At the ML-DD-RSH-CAM level, Li_Sr in strontium thiocyanate [C2/c, no. 15] (remark: further charges may be stable) shows an acceptor ionization energy (0/1−) of 1.53 eV.